Within ML-DFT-r2SCAN, the (103) surface of Cu24SnSb3W4Se32 (I4/mmm) is found to have an E_surf of 0.3 J/m^2.
A (100)-oriented surface of Fe₇Co (Im3̄m) was studied in ML-r2SCAN+rVV10, where its E_surf equals 2.9 J/m^2.
Within ML-DFT-r2SCAN, crystalline Zr₃NbN₄ on a-ZrO₂ (remark: a learned potential made the glass) is found to have an unrelaxed interfacial separation energy per unit area of 2.5 J/m^2.
(Al₂O₃)₀.₃₃₈(SiO₂)₀.₄₉₆(B₂O₃)₀.₁₆₅ glass was studied in ML-DFT-r2SCAN (remark: a learned potential made the glass), where its static relative permittivity εr equals 5.3.
Within ML-r2SCAN+rVV10, Bi16Se3 (R-3m) is found to have an αV/3 at room temperature of 13 10⁻⁶/K.
Al₄₂Te₂₃Se₃₅ glass (at.%) was studied in ML-r2SCAN+rVV10 (remark: a learned potential made the glass), where its mass density (ρ) equals 4.2 g/cm^3.
Within ML-r2SCAN+rVV10 with HSE06 band edges, bismuth(0001) on top of zinc oxide (112̄0) is found to have a barrier height ΦBn of 0.3 eV.
Within ML-DFT-r2SCAN, YTiNb3Co2Pt14 (R3m) is found to have a plasma frequency ωp of 2.5 eV.
NdZn₂B₄IO₉ (Fdd2) was studied in ML-DFT-r2SCAN (remark: without LO-TO splitting), where its maximum zone-center phonon frequency (no LO-TO splitting) equals 1430 1/cm.
A (310)-oriented surface of Cs₂ZnSn (Cmcm) was studied in ML-DFT-r2SCAN, where its E_surf equals 0.2 J/m^2.
Within an ML model of the study of adsorption in HSE06 (starting from r2SCAN+rVV10's structures), the (01-18) surface of Ga2Bi5Te6Pd2 (R3m) is found to have a HSE06-calculated carbon adsorption energy ΔE_C of 4.3 eV.
Within ML-DFT-HSE06, the (010) surface of CuNi2O3 (Immm) (from the bulk band edges) is found to have an E_vac − E_VBM of 5.5 eV.
Within ML-r2SCAN+rVV10 with HSE06 band edges, the rhenium(101̄0)–monolayer tin monoxide interface (remark: this method failed a lab check) is found to have a barrier height ΦBn of 1.8 eV.
monolayer WSi2N4 on Ti3C2Cl2 was studied in ML-r2SCAN+rVV10, where its unrelaxed separation energy per unit area equals 0.3 J/m^2.
Within ML-DFT-r2SCAN, FrKSb₂H₈O₁₀ (I4₁/acd) is found to have a κL (avg., isotopically pure, 300 K, r2SCAN-BTE) of 1.2 W/m-K.
Within an ML model of the study of adsorption in HSE06 (starting from r2SCAN's structures), the (110) surface of CsAu3Si2 (Pmmn) is found to have a HSE06-calculated hydrogen adsorption energy ΔE_H of -0.4 eV.
Sm₃CuSiS₇ (P6₃) was studied in ML-r2SCAN+rVV10, where its electron band mass equals 0.8 m0.
Within ML-r2SCAN+rVV10 with HSE06 band edges, hexagonal zinc oxide (112̄0)/cubic silicon(111), fit 4 is found to have a valence band offset Ev(ZnO) − Ev(Si) of -2.1 eV.
Nb3Se4 (P63/m) was studied in ML-DFT-r2SCAN, where its αV/3 at room temperature equals 9 10⁻⁶/K.
B substituting for C in Al₄Si₂SnC₆ (P3m1) was studied in ML-DFT-HSE06 (remark: further charges may be stable), where its (+/0) defect level above the top of the valence band equals 0.1 eV.
Within ML-DFT-r2SCAN, an isolated Ge solute atom in Cu is found to have a ΔH_sol (elemental solute reference) of 0.1 eV.
Within ML-r2SCAN+rVV10, (BaO)₀.₈₂(SnO₂)₀.₁₈ glass (remark: a learned potential made the glass) is found to have a formation energy per atom of -2.7 eV/atom.
Within ML-RPBE, a (001)-oriented surface of CaCrAs (P4/nmm) is found to have a DFT (RPBE) adsorption energy for H* of 0.0 eV.
Ir(111) on Ti-ended Ti2AlC(0001) (211 MAX structure) was studied in ML-r2SCAN+rVV10 (remark: this method failed a lab check), where its interfacial work of separation equals 6.4 J/m^2.
Within ML-r2SCAN with HSE06 band edges, Sr substituting for Ti in ZnTiO₃ (R3̄) (remark: further charges may be stable) is found to have a (0/-) defect level above the top of the valence band of 1.0 eV.
Si₁₅N₂₄O₁₁H₅₀ glass (at.%, 2.206 g/cm3) was studied in ML-DFT-r2SCAN (remark: a learned potential made the glass), where its static relative permittivity εr equals 5.2.
Within ML-r2SCAN with HSE06 band edges, Mg on Y's site in Y2OS2 (P21/c) (remark: further charges may be stable) is found to have a (0/-) defect level above the top of the valence band of 0.4 eV.
Within ML-r2SCAN+rVV10, AuSb2As2 (C2/m) is found to have an estimated bandgap of 0.0 eV.
the In₀.₀₆₂₅Al₀.₉₃₇₅N–Al₀.₅₆₂₅Ga₀.₄₃₇₅N heterointerface, pseudomorphic on GaN(101̄0) was studied in ML-HSE06 + spin-orbit coupling (remark: this method failed a lab check), where its valence band offset Ev(In₀.₀₆₂₅Al₀.₉₃₇₅N) − Ev(Al₀.₅₆₂₅Ga₀.₄₃₇₅N) equals -0.2 eV.
AlRe₃O₁₂ (R3m) was studied in ML-r2SCAN+D4, where its bulk modulus B0 equals 25 GPa.
tetragonal copper aluminum diselenide (101)/hexagonal BaAgSb(0001) was studied in ML-r2SCAN+rVV10 with HSE06 band edges, where its valence band offset Ev(CuAlSe₂) − Ev(BaAgSb) equals -2.3 eV.
a-Ta₂Zr₂O₉/indium arsenide was studied in ML-r2SCAN with hybrid band edges (remark: a learned potential made the glass; this method failed a lab check), where its electron tunneling barrier equals 2.8 eV.